Machine-learning estimates, not calculations

{"formula": "c-In2O3", "case": "nearest-neighbor Y_{In}–Mn_{i} pair", "xc": "ML-predicted HSE06", "binding energy for (Y_{In}–Mn_{i}) (q = +3) formed from Y_{In} (q = 0) + Mn_{i} (q = +3) (isolated defects minus complex) [eV]": 0.12}
{"formula": "monoclinic ZrO2", "sg": "P2_1/c, monoclinic", "case": "nearest-neighbor Te_{O}–O_{i} pair", "xc": "surrogate HSE06", "binding energy for (Te_{O}–O_{i}) (q = +6) formed from Te_{O} (q = +4) + O_{i} (q = +2) (isolated defects minus complex) [eV]": 1.55}